Estimated by a model fitted to DFT

A nearest-neighbor pair of a Sr_Al substitution and a Sn_Al substitution in wurtzite AlN was studied in estimated HSE06, where its complex binding energy, Sn_Al(+1) + Sr_Al(-1) → Sn_Al–Sr_Al(0) equals 0.53 eV. Within ML-predicted HSE06, B at a Si site next to substitutional Sc on the Si sublattice in zircon-type HfSiO4 is found to have a binding energy at E_F = the valence band's top of 0.83 eV. The F interstitial with an extra Fe atom between lattice sites as its nearest neighbour in 2H-WS2 (P63/mmc) was studied in ML-estimated HSE06, where its binding energy, neutral complex from neutral partners equals 1.83 eV. N replacing an As atom next to Ta in place of one Ga atom in zinc-blende GaAs (F-43m) was studied in surrogate HSE06, where its binding energy (positive if they attract) (N_As(0) + Ta_Ga(0) → N_As–Ta_Ga(0)) equals 0.5 eV. A copper interstitial beside iron in place of one aluminum atom in α-Al2O3 was studied in ML-estimated HSE06, where its binding energy (positive if they attract) (between neutral defects) equals 4.57 eV. Within ML-predicted HSE06, the nearest-neighbour pair of Fe at a site normally held by Ga and Se at a site normally held by N in wurtzite GaN (P63mc) is found to have a pair binding energy for a Fermi level at the conduction band's bottom of 0.94 eV. B on the Hf sublattice directly beside Si on the Hf sublattice in monoclinic HfO2 was studied in ML-estimated HSE06, where its binding energy (positive if they attract) (B_Hf(+1) + Si_Hf(+1) → B_Hf–Si_Hf(+2)) equals 1.1 eV. The nearest-neighbour configuration of interstitial K and the B_Si substitutional defect in 3C-SiC (F-43m) was studied in ML-HSE06, where its energy gain upon B_Si(0) + K_i(+1) → B_Si–K_i(+1) equals 0.63 eV.